Q: What does ML-r2SCAN with HSE06 band edges give for N(P) in IrSbP (space group P2₁/c, No. 14) (at the chemical potential limit most favorable to the defect) (remark: further charges may be stable)?
A: The formation energy with the Fermi level at midgap is 3.0 eV.

Task: estimate the ML-r2SCAN+rVV10 with HSE06 band edges result for Tb(Na) in Na₂SiO₂(OH)₂·4H₂O (space group P1̄, No. 2) (at the chemical potential limit most favorable to the defect) (remark: further charges may be stable).
Answer: formation energy with the Fermi level at midgap 3.1 eV

Task: estimate the ML model of the study of a defect (r2SCAN+rVV10, against HSE06's band edges) result for Cuᵢ in Cd₄Te₃Se (space group P4̄3m, No. 215) (remark: further charges may be stable).
Answer: defect formation energy for a midgap Fermi level, minimized over the allowed atomic chemical potentials 0.8 eV

Task: estimate the ML-r2SCAN with HSE06 band edges result for Si(O) in Sr₂Bi₂O₅ (strontium bismuth oxide) (space group P2₁/m, No. 11) (at the chemical potential limit most favorable to the defect) (remark: further charges may be stable).
Answer: formation energy with the Fermi level at midgap 5.7 eV

Task: estimate the ML-r2SCAN+rVV10 with HSE06 band edges result for Gd(La) in La₃CuGeSe₇ (space group P6₃, No. 173) (at the chemical potential limit most favorable to the defect) (remark: further charges may be stable).
Answer: formation energy with the Fermi level at midgap -0.1 eV

Q: What does ML-r2SCAN+rVV10 with HSE06 band edges give for Sb(Mg) in Mg₃MnS₄ (magnesium manganese sulfide) (space group P2/c, No. 13) (at the chemical potential limit most favorable to the defect) (remark: further charges may be stable)?
A: The formation energy with the Fermi level at midgap is 1.3 eV.

Q: What does an ML model of the study of a defect (r2SCAN+rVV10, against HSE06's band edges) give for Mo(V) in vanadium pentasulfide (space group C2/m, No. 12) (remark: further charges may be stable)?
A: The defect formation energy for a midgap Fermi level, minimized over the allowed atomic chemical potentials is 0.5 eV.

Task: estimate the ML-r2SCAN with HSE06 band edges result for Znᵢ in Zn₁₆Hg₉Rh₂Se₂₄O₄ (space group Pmn2₁, No. 31) (at the chemical potential limit most favorable to the defect) (remark: further charges may be stable).
Answer: formation energy with the Fermi level at midgap 1.3 eV

Task: estimate the ML-r2SCAN+rVV10 with HSE06 band edges result for Be(In) in AgBeInSe₃ (silver beryllium indium selenide) (space group Cm, No. 8) (at the chemical potential limit most favorable to the defect) (remark: further charges may be stable).
Answer: formation energy with the Fermi level at midgap 0.0 eV

Task: estimate the ML model of the study of a defect (r2SCAN, against HSE06's band edges) result for Mg on In's site in InAl3P4 (space group P-43m) (remark: further charges may be stable).
Answer: defect formation energy for a midgap Fermi level, minimized over the allowed atomic chemical potentials 0.5 eV

Q: What does ML-r2SCAN+rVV10 with HSE06 band edges give for Cd(Zn) in SrCdZn₃Se₅ (strontium cadmium zinc selenide) (space group P2₁, No. 4) (at the chemical potential limit most favorable to the defect) (remark: further charges may be stable)?
A: The formation energy with the Fermi level at midgap is 0.0 eV.

Task: estimate the ML-r2SCAN with HSE06 band edges result for S vacancy in InSbSeS2 (space group P3m1) (in the growth that favours it most) (remark: further charges may be stable).
Answer: formation energy with the Fermi level at midgap 0.8 eV